# Properties predicted by machine learning for possibly hypothetical materials

ML-HSE predicts that amorphous Ta14Te86 (remark: a learned potential made the glass) has an estimated gap without tail states of 1.2 eV.

ML-r2SCAN+rVV10 gives amorphous gallium lanthanum oxynitride (La/(Ga+La) = 0.43, N/(N+O) = 0.6) (remark: a learned potential made the glass) a Young's modulus of 92 GPa.

ML-r2SCAN+U gives K2CaCeS4 (P2/m) a mean electron mass of 32 electron masses.

ML-r2SCAN with hybrid band edges gives amorphous Zr0.8Si0.2O1.22N0.52 on monolayer WSe2 (remark: a learned potential made the glass; this method failed a lab check) an electron barrier of 0.9 eV.

ML-r2SCAN and HSE06 gives monoclinic RbCuU2V2O12 (P21/c) an electronic permittivity of 3.6.

ML-r²SCAN predicts that the hexagonal HfY2(11-20) surface (P63/mmc) has a surface energy of 1.2 J/m².

ML-r²SCAN gives the monoclinic LiTl(SeO4)2(001) surface (C2/m) an ionization potential of 7.7 eV.

ML-GGA-PBEsol predicts that rhombohedral Ti10C9Bi (R-3) has an energy of formation of -0.8 eV per atom.

ML-r²SCAN predicts that amorphous Si0.56B0.24Ba0.2O1.68 (remark: a learned potential made the glass) has a static dielectric constant of 6.4.

ML-r2SCAN with HSE06's shift gives amorphous Ge0.42As0.14Se0.44 (remark: a learned potential made the glass; this method failed a lab check) an estimated Tauc gap of 0.9 eV.

ML-r2SCAN with HSE06 band edges gives V_P in tetragonal La2P3N7 (P-421m) (remark: further charges may be stable) a transition level above valence band (+1/0) of 1.8 eV.

an ML model of the study of adsorption in HSE06 (starting from r2SCAN's structures) gives the tetragonal Sr3Hf2TaNb46C28(103) surface (I-4m2) an adsorption energy of O by HSE06 of -3.0 eV.

ML-r2SCAN+rVV10 predicts that 1L-SnS/TaN (110) has a unrelaxed work of separation of 3.9 J/m².

ML-r2SCAN+rVV10 gives Ga3PSe3 (Cmc21) (remark: without LO-TO splitting) a top optical phonon of 382 cm⁻¹.

ML-r2SCAN+rVV10 predicts that the TiAl (101)/NiSi2 (111) interface (remark: this method failed a lab check) has a work of separation of 2.9 J/m².

ML-r²SCAN predicts that cubic ScHf2CN2 (Im-3m) has a bulk modulus of 252 GPa.

ML-GGA-PBEsol gives monoclinic Sr3Ga4Si2 (C2/m) a bulk modulus of 54 GPa.

ML-HSE gives rhombohedral NaGa3Te5 (R32) an estimated band gap of 1.8 eV.

an ML model of the study of adsorption in HSE06 (starting from r2SCAN's structures) gives the tetragonal Y2ZnGeO6(321) surface (I41/a) an adsorption energy of H2O by HSE06 of -1.2 eV.

ML-r²SCAN predicts that crystalline Nb3Mo on amorphous Al2O3 (remark: a learned potential made the glass; this method failed a lab check) has an effective work function of 4.0 eV.

ML-r2SCAN+rVV10 predicts that orthorhombic CaGeS2 (Pmc21) (T = 300 K) has an isotopically pure lattice thermal conductivity of 2.7 W/(m K).

ML-r2SCAN+U predicts that triclinic Ba3Na4Fe4Se6O23 (P1) (remark: without LO-TO splitting) has a top optical phonon of 836 cm⁻¹.

ML-r2SCAN+rVV10 with HSE06 band edges gives Ti(0001) on CdF2(111) (fluorite structure) an electron barrier of 0.2 eV.

ML-r²SCAN gives amorphous Fe0.61Co0.07P0.32 (remark: a learned potential made the glass) a formation energy of -0.2 eV/atom.

ML-r2SCAN with HSE06 band edges gives Mg_In in triclinic ordered In0.25Al1.75O3 (P-1) (in the growth regime where the defect forms most readily) (remark: further charges may be stable) a formation energy with Fermi level in mid gap of 0.0 eV.

ML-r²SCAN gives CsRbSb2O4 (P213) a static permittivity of 8.

ML-r2SCAN+rVV10 predicts that tetragonal Cu2InYS2Se2 (P42/m) has an energy of formation of -1.0 eV per atom.

ML-r²SCAN predicts that a film of largely disordered CaCr on amorphous ZrO2 (remark: a learned potential made the glass) has a unrelaxed work of separation of 3.9 J/m².

an ML model of a dielectric-dependent hybrid with spin–orbit coupling predicts that the β-AlGa0.75In0.25O3/β-AlGa0.5In0.5O3 heterojunction (substrate: β-Al0.25In0.25Ga1.5O3(010)) (remark: this method failed a lab check) has an electron barrier from the first layer into the second of -0.5 eV.

ML-r²SCAN gives tetragonal Sr2CrNpO6 (I4/m) a shear modulus of 71 GPa.

ML-r2SCAN with HSE06 band edges predicts that c-BN (001) covered by NiSi2 (remark: this method failed a lab check) has an electron barrier of 3.1 eV.

ML-r2SCAN+rVV10 predicts that the (021) surface of HgNiSe2 (C2/m) has a surface energy of 0.4 J/m².